# Approximate values from a learned model for known or invented materials

ML-r2SCAN gives Ba2V5Zn8Pd7 (Cmmm) an enthalpy of formation of -0.34 eV per atom.
ML-r2SCAN and r2SCAN+rVV10 predicts that ordered Cs0.5Rb0.5Cl2 (P63cm) has a static dielectric constant of 6.15.
ML-r2SCAN gives Mn2Ni3CuGa2 (P3m1) a K0 of 151 GPa.
an ML model of a dielectric-dependent hybrid + spin-orbit coupling predicts that PbZr0.75Sn0.25O3/Ba0.5Pb0.5HfO3 on NdScO3(001) (remark: this method failed a lab check) has a valence band offset (PbZr0.75Sn0.25O3 relative to Ba0.5Pb0.5HfO3) of 0.24 eV.